Predictions of a model fitted to DFT for materials that may not exist.

## RhSbP in P21/c, Se on P's site
ML-r2SCAN with HSE06 band edges results
remark: further charges may be stable
transition level above valence band (+1/0): 0.66 eV

## Pd5InP in P4/mmm, (111) surface
ML-DFT-r2SCAN results
surface energy: 1.45 J/m2

## orthorhombic ZnRhHf in Cmcm, No. 63
ML-r2SCAN+rVV10 results
shear modulus: 70 GPa

## DyAgTe2 in I41md, (100) surface, from the bulk band edges
ML-DFT-r2SCAN results
remark: 4f levels left out
ionization energy: 4.91 eV

## tetragonal Zn3Y4Ac6O18 in P42/ncm, No. 138
ML-DFT-r2SCAN results
hole mass: 1.16 m_e

## amorphous In21Sb79
ML-r2SCAN+rVV10 results
remark: a learned potential made the glass
density: 6.25 g/cm³

## cubic TcRe3Sr2O16 in F-43m, No. 216
ML-r2SCAN+rVV10 results
hole mass: 15.7 m_e

## amorphous SiO2/HfO2 interface modified by an oxide layer of 75 at.% Sc and 25 at.% Ta on a cation basis
ML-DFT-r2SCAN results
remark: a learned potential made the glass; this method failed a lab check; the HfO2 is largely crystalline
threshold shift: -0.100 V

## amorphous SiO2/HfO2 interface modified by an oxide layer of 50 at.% Ba and 50 at.% Pa on a cation basis
ML-DFT-r2SCAN results
remark: a learned potential made the glass; this method failed a lab check; the HfO2 is largely crystalline
threshold shift: -0.688 V

## a-Bi0.29Te0.62Se0.09
ML-r2SCAN+rVV10 results
remark: a learned potential made the glass
density: 6.29 g/cm³

## trigonal Ta2GaO6 in P321, No. 150, neutral vacant O site (Va_O), O-rich
ML-DFT-r2SCAN results
defect formation energy: 5.01 eV

## trigonal Al2Co3Ti in P-3m1, No. 164
ML-DFT-PBEsol results
energy of formation: -0.65 eV/atom